Surrogate-model predictions for real and hypothetical materials (not first-principles results).

When tetragonal TaMoN(001) on top of tetragonal PtS(101) is calculated with ML-r2SCAN+rVV10 (remark: this method failed a lab check), the work per unit area to separate the interface into two free surfaces is 1.8 J/m^2.
When I-42m Cu2WS4(001) on P-43m Cu3VSe4(110) is calculated with ML-r2SCAN+rVV10 (remark: this method failed a lab check), the work per unit area to separate the interface into two free surfaces is 0.4 J/m^2.
We ran ML-r2SCAN+rVV10 on cubic SrTiO3(110) on top of orthorhombic Ti3B4(001) (remark: this method failed a lab check) and found that its work per unit area to separate the interface into two free surfaces is 2.2 J/m^2.
We ran ML-r2SCAN+rVV10 on monoclinic ZrTe3(10-1) on top of spinel ZnRh2O4(110) (remark: this method failed a lab check) and found that its work per unit area to separate the interface into two free surfaces is 1.6 J/m^2.
When rhombohedral Ba3Nb2O8(01-12) on top of cubic GaP(100) is calculated with ML-r2SCAN+rVV10 (remark: this method failed a lab check), the work per unit area to separate the interface into two free surfaces is 1.0 J/m^2.
We ran ML-r2SCAN+rVV10 on tetragonal CuAu(001) on top of perovskite PrScO3(100) (remark: this method failed a lab check) and found that its work per unit area to separate the interface into two free surfaces is 1.6 J/m^2.
We ran ML-r2SCAN+rVV10 on cubic TiN(100) on top of cubic YbHg(110), coincidence cell 2 (remark: this method failed a lab check) and found that its work per unit area to separate the interface into two free surfaces is 1.4 J/m^2.
We ran ML-r2SCAN+rVV10 on tetragonal Hf3Si2(100) on top of tetragonal Zr2Si(211) (remark: this method failed a lab check) and found that its work per unit area to separate the interface into two free surfaces is 3.6 J/m^2.
When P42/mmc PtS(100) on F-43m GaSb(110) is calculated with ML-r2SCAN+rVV10 (remark: this method failed a lab check), the work per unit area to separate the interface into two free surfaces is 1.4 J/m^2.
We ran ML-r2SCAN+rVV10 on L12 Ni3Si(110) on top of orthorhombic NiSi(001) (remark: this method failed a lab check) and found that its work per unit area to separate the interface into two free surfaces is 4.7 J/m^2.
We ran ML-r2SCAN+rVV10 on hexagonal WC(10-10) on top of tetragonal Ca4As2O(001) (remark: this method failed a lab check) and found that its work per unit area to separate the interface into two free surfaces is 1.3 J/m^2.
When tetragonal ZnF2(110) on top of zinc-blende BeTe(100), coincidence cell 2 is calculated with ML-r2SCAN+rVV10 (remark: this method failed a lab check), the work per unit area to separate the interface into two free surfaces is 1.1 J/m^2.
When rock-salt ErAs(100) on top of chalcopyrite AgAlTe2(110) is calculated with ML-r2SCAN+rVV10 (remark: this method failed a lab check), the work per unit area to separate the interface into two free surfaces is 0.6 J/m^2.
We ran ML-r2SCAN+rVV10 on cubic ScSb(100) on top of tetragonal Zr3GeO8(101) (remark: this method failed a lab check) and found that its work per unit area to separate the interface into two free surfaces is 1.3 J/m^2.
When tetragonal MoSi2(101) on top of tetragonal HfO2(100) is calculated with ML-r2SCAN+rVV10 (remark: this method failed a lab check), the work per unit area to separate the interface into two free surfaces is 1.4 J/m^2.
We ran ML-r2SCAN+rVV10 on bcc Mo(100) on top of rock-salt ThP(100) (remark: this method failed a lab check) and found that its work per unit area to separate the interface into two free surfaces is 3.3 J/m^2.
We ran ML-r2SCAN+rVV10 on cubic AlP(111)A on top of cubic RbI(100) (remark: this method failed a lab check) and found that its work per unit area to separate the interface into two free surfaces is 0.4 J/m^2.
When hexagonal Ti(10-10) on top of orthorhombic AuSn4(001) is calculated with ML-r2SCAN+rVV10 (remark: this method failed a lab check), the work per unit area to separate the interface into two free surfaces is 3.1 J/m^2.
We ran ML-r2SCAN+rVV10 on TiO2(101) (I41/amd) on top of orthorhombic AlGaN2(010) [wurtzite (10-10)] (remark: this method failed a lab check) and found that its work per unit area to separate the interface into two free surfaces is 1.2 J/m^2.
When Fm-3m HgF2(110) on I4/mmm Hf3Te2(001) is calculated with ML-r2SCAN+rVV10 (remark: this method failed a lab check), the work per unit area to separate the interface into two free surfaces is 0.8 J/m^2.
When hexagonal ScB2(10-11) on top of orthorhombic CaSO4(010) is calculated with ML-r2SCAN+rVV10 (remark: this method failed a lab check), the work per unit area to separate the interface into two free surfaces is 0.6 J/m^2.
When 1T-PdTe2(0001) on top of hexagonal MnBi(10-10) is calculated with ML-r2SCAN+rVV10 (remark: this method failed a lab check), the work per unit area to separate the interface into two free surfaces is 0.7 J/m^2.
When orthorhombic GeAsSe(001) on top of orthorhombic AlGaN2(010) [wurtzite (10-10)] is calculated with ML-r2SCAN+rVV10 (remark: this method failed a lab check), the work per unit area to separate the interface into two free surfaces is 0.6 J/m^2.
When tetragonal NbPd3(001) on top of monoclinic HgCdO2(100) is calculated with ML-r2SCAN+rVV10 (remark: this method failed a lab check), the work per unit area to separate the interface into two free surfaces is 3.6 J/m^2.